ML estimates (not first-principles results):

Sn<sub>0.03125</sub>Al<sub>0.96875</sub>/In<sub>0.25</sub>Ga<sub>0.75</sub>As<sub>0.9375</sub>P<sub>0.0625</sub> interface on a (001) Si<sub>0.5</sub>Ge<sub>0.5</sub> substrate | ML-HSE06 + spin-orbit coupling (remark: this method failed a lab check) | hole barrier from the first layer into the second: -0.68 eV
ZnS/In<sub>0.0625</sub>Ga<sub>0.9375</sub>As interface on a (110) GaP substrate | ML-HSE06 + spin-orbit coupling (remark: this method failed a lab check) | hole barrier from the first layer into the second: -1.89 eV
Hg<sub>0.25</sub>Zn<sub>0.5625</sub>Cd<sub>0.1875</sub>S<sub>0.5625</sub>Se<sub>0.25</sub>Te<sub>0.1875</sub>/AlAs interface on a (001) GaAs substrate | ML-HSE06 + spin-orbit coupling (remark: this method failed a lab check) | hole barrier from the first layer into the second: -0.08 eV
Hg<sub>0.25</sub>Zn<sub>0.5625</sub>Cd<sub>0.1875</sub>Se<sub>0.4375</sub>Te<sub>0.5625</sub>/In<sub>0.3125</sub>Al<sub>0.25</sub>Ga<sub>0.4375</sub>As<sub>0.3125</sub>Sb<sub>0.6875</sub> interface on a (001) GaSb substrate | ML-HSE06 + spin-orbit coupling (remark: this method failed a lab check) | hole barrier from the first layer into the second: -0.53 eV
In<sub>0.375</sub>Al<sub>0.625</sub>P<sub>0.9375</sub>Sb<sub>0.0625</sub>/In<sub>0.375</sub>Al<sub>0.625</sub>P interface on a (001) Si<sub>0.9375</sub>Ge<sub>0.0625</sub> substrate | ML-HSE06 + spin-orbit coupling (remark: this method failed a lab check) | hole barrier from the first layer into the second: 0.33 eV
GaAs<sub>0.5625</sub>P<sub>0.4375</sub>/In<sub>0.25</sub>Al<sub>0.75</sub>P interface on a (001) GaP substrate | ML-HSE06 + spin-orbit coupling (remark: this method failed a lab check) | hole barrier from the first layer into the second: 0.74 eV
InAs<sub>0.1875</sub>P<sub>0.8125</sub>/In<sub>0.875</sub>Al<sub>0.125</sub>As<sub>0.25</sub>P<sub>0.75</sub> interface on a (110) GaAs substrate | ML-HSE06 + spin-orbit coupling (remark: this method failed a lab check) | hole barrier from the first layer into the second: 0.07 eV
AlAs0.0625Sb0.9375/In0.3125Al0.5Ga0.1875As on InAs(001) | ML-HSE06 + spin-orbit coupling (remark: this method failed a lab check) | hole barrier from the first layer into the second: 0.22 eV
In0.3125Ga0.6875Sb/In0.125Al0.5625Ga0.3125Sb on Al0.8125Ga0.1875Sb(001) | ML-HSE06 + spin-orbit coupling (remark: this method failed a lab check) | hole barrier from the first layer into the second: 0.30 eV
AlAs<sub>0.625</sub>P<sub>0.375</sub>/Ge interface on a (001) GaP substrate | ML-HSE06 + spin-orbit coupling (remark: this method failed a lab check) | hole barrier from the first layer into the second: -1.50 eV
In<sub>0.9375</sub>Ga<sub>0.0625</sub>P/AlAs<sub>0.625</sub>Sb<sub>0.375</sub> interface on a (001) InP substrate | ML-HSE06 + spin-orbit coupling (remark: this method failed a lab check) | hole barrier from the first layer into the second: -0.37 eV
Al<sub>0.0625</sub>Ga<sub>0.9375</sub>Sb/In<sub>0.625</sub>Al<sub>0.375</sub>As<sub>0.6875</sub>Sb<sub>0.3125</sub> interface on a (110) GaSb substrate | ML-HSE06 + spin-orbit coupling (remark: this method failed a lab check) | hole barrier from the first layer into the second: 0.48 eV